Neural-network predictions for materials that may not exist:

Calculations on Al2 B4 O9 in P-1, No. 2 with ML-r2SCAN yield an electronic polarisability of 12.0 Å³ per formula unit.
Calculations on Hf1 Mg1 P2 in R-3m, No. 166 with ML-r2SCAN yield a colour CIELAB (L*) of 73.3.